crystal; theory; remark; result
crystalline V₃Zr/a-HfSiO₄ gate stack; ML-r2SCAN; a learned potential made the glass; work of adhesion Wad for rigid separation 3.01 J m⁻²
B₅₆Y₂₈Ca₈H₈ glass (ρ = 2.748 g/cm³); ML-r2SCAN; a learned potential made the glass; static k value 16.1
stack of two AgTe₂Br monolayers; ML-r2SCAN+rVV10; this method failed a lab check; energy per unit area required to separate the layers 0.343 J m⁻²
amorphous Hf85Fe15 oxide; ML-r2SCAN; a learned potential made the glass; static k value 19.0